All results below come from a machine-learned surrogate that estimates what the named method would give; none is a calculation or measurement. Some random noise has been added.

Note on S on the N sublattice in the first coordination shell of a single O atom replacing N in β-Si3N4: binding energy (neutral pair relative to its separate neutral parts, positive if bound) with ML-estimated HSE06 is 1.18 eV.
The ML-estimated HSE06 prediction for the neutral complex binding energy of a pair of adjacent defects in InGaZnO4 (P2/m) comprising a vacancy on the O sublattice and Ca at a site normally held by In is about 2.23 eV.
With exchange and correlation described by ML-estimated HSE06, the neutral complex binding energy for interstitial N in the first coordination shell of F at a site normally held by Ge in germanium is 2.6 eV.
For SnO (P4/nmm) containing Si occupying one O site and one Si atom in place of a host O atom as nearest neighbours, the association energy (energy released on pairing, with all species neutral) expected from ML-estimated HSE06 is about 1.01 eV.
Within ML-estimated HSE06, the total neutral-cluster binding energy for a monovacancy with one Be and one Zn substituted in its first shell in germanium comes to about 1.6 eV.
In ML-estimated r2SCAN, the relaxed adhesion energy (work per area to split the interface, minimized over which surface keeps the impurity) associated with an overlayer of Sr(001) on CrB-type YSi(010) with 6.4 atoms/nm² of C at the buried interface (remark: not checked against measurements) is about 1.3 J/m².
The ML-estimated HSE06 data give the pairwise binding energy for the first-neighbour pair formed by an extra Ru atom between lattice sites and H substituting for Ge in germanium (remark: all defects neutral) as 2.4 eV.
